1. EuPtNb (space group Pnma): ML-r2SCAN elastic tensor component C13 79 GPa
2. Ga2SnF8 (space group P-3m1): ML-r2SCAN elastic tensor component C13 50 GPa